Estimates only: a machine-learned model predicted what each named method would give, and no value below is a calculation or measurement. Some random noise has been added.

Within surrogate DFT-HSE06, the pair binding energy (positive means attraction) for neutral defects for Br$_{Si}$-F$_{Si}$ in silicon comes to 2.9 eV.
The surrogate DFT-r2SCAN prediction for the separation energy per unit area (after relaxation, impurity kept on the side that minimizes the energy) of an overlayer of indium(101) on zirconium disilicide (001) (C49 type) with 8.2e14 atoms/cm² of Al at the buried interface (remark: not checked against measurements) is 1.0 J/m2.
The table lists the surrogate DFT-HSE06 binding energy of the complex for neutral pair from neutral constituents (positive means attraction) for an Al–Cl defect pair (Al_W–Clᵢ) in 2H-WSe₂ as 1.5 eV.
For a complex of a substitutional zirconium atom and sulfur in an interstitial position (Zr_Ge–S_i) in diamond-cubic Ge, the surrogate DFT-HSE06 binding energy (positive if they attract) (between neutral defects) is 2.0 eV.
Note on copper(111) on alumina(11-20) (corundum structure) with Cl at an areal density of 2.8 nm^-2 trapped beneath the film (remark: this method failed a lab check: a work of adhesion's change between two substrates): relaxed work of adhesion with surrogate r2SCAN+rVV10 is 0.6 J/m2.
For reference, the surrogate DFT-r2SCAN dopant segregation energy (best interface site relative to the semiconductor interior, negative if the interface is preferred) for the Co interstitial at the buried interface of hafnium digermanide (C49)-covered silicon(110) (remark: an idealized interface) is -2.3 eV.
The surrogate DFT-r2SCAN functional places the segregation energy (dopant energy at the best interface site minus that inside the semiconductor) for a single Zn interstitial where a-SiO2 meets silicon(001) (remark: an idealized interface; a learned potential made the glass) at -0.9 eV.
The surrogate DFT-r2SCAN result for the energy of segregation (dopant at the optimal interface site minus dopant in the semiconductor) of the sodium/silicon(001) interface with one Pt atom in an interstitial position (remark: an idealized interface) is -1.8 eV.
In surrogate DFT-HSE06, the binding energy (positive if they attract) (between neutral defects) associated with Sc replacing Zn neighboring a vacancy on the Se sublattice in zinc blende ZnSe (F-43m, cubic) is about 0.96 eV.
The surrogate DFT-r2SCAN result for the segregation energy (best interface site versus semiconductor bulk, negative values favour pile-up) of the In_Si substitutional defect where HfGe (FeB type) meets silicon(111) (remark: an idealized interface) is -1.7 eV.
The surrogate DFT-r2SCAN data give the bulk-to-interface transfer energy (dopant energy at the best interface site minus that in the semiconductor) for Mn at an interstitial site at the interface that silicon(111) forms with V3Ge (remark: an idealized interface) as -3.3 eV.
